Compound, Symmetry, System, Method, Remark, Result
Sc2SrF8, I-42m, -, ML-DFT-r2SCAN, -, estimated band gap E_g 7.12 eV
"Hg0.0625Zn0.9375Te/MgS0.625Te0.375 heterojunction, (001) orientation, at the in-plane lattice constant of InP", -, -, ML-HSE06 with spin–orbit coupling, this method failed a lab check, CBO (MgS0.625Te0.375 − Hg0.0625Zn0.9375Te) -0.06 eV
Ca6Sb2S2O17, Pm, -, ML-DFT-PBEsol, without LO-TO splitting, highest Γ-point phonon frequency 1030 cm⁻¹
MnGeS3, R-3, -, ML-PBEsol+U, -, ε_inf 9.1
Al0.1875Ga0.8125Sb/Hg0.25Zn0.5Cd0.25Te on Zn0.75Cd0.25Te(001), -, -, ML-HSE06 with spin–orbit coupling, this method failed a lab check, VBO (Al0.1875Ga0.8125Sb − Hg0.25Zn0.5Cd0.25Te) 0.41 eV
AuGd2S2, I4/mmm, -, ML-DFT-r2SCAN, -, shear modulus of elasticity 32.5 GPa
"melt-quenched amorphous SiO2-Li2O-B2O3 (19 mol% Li2O and 17 mol% B2O3, balance SiO2)", -, -, ML-DFT-r2SCAN, a learned potential made the glass, static dielectric constant ε_0 4.99
tetragonal TaO2(100)/monoclinic CaTiSiO5(100) stack, -, -, ML-r2SCAN+rVV10, this method failed a lab check, work of separation per unit area 1.43 J/m2
single-layer WS2 with an a-Hf2Tb2O7 overlayer, -, -, ML-r2SCAN with hybrid band edges, a learned potential made the glass; this method failed a lab check; 4f levels left out, CBO (Hf2Tb2O7 − WS2) 2.76 eV
Zr2Ba3O7, I4/mmm, -, ML-DFT-r2SCAN, -, average electron effective mass 0.62 m0
SnPt2Te3, P-3m1, -, ML-r2SCAN+rVV10, -, plasma energy 3.77 eV
ordered Sc0.2In0.8N, P3m1, -, ML-DFT-r2SCAN, -, shear modulus of elasticity 54 GPa
KIn(CO3)2, R-3, -, ML-DFT-r2SCAN, -, estimated band gap E_g 4.17 eV
a-In65Ge22As13, -, -, ML-r2SCAN+rVV10, a learned potential made the glass, density (d) 6.52 g/cm³
In6RhCo2, P-31m, (0001)-oriented surface, ML-r2SCAN+rVV10, -, electron work function 4.18 eV
melt-quenched amorphous Te54As27Se19, -, -, ML-r2SCAN+D3, a learned potential made the glass, estimated bandgap without tail states 1.07 eV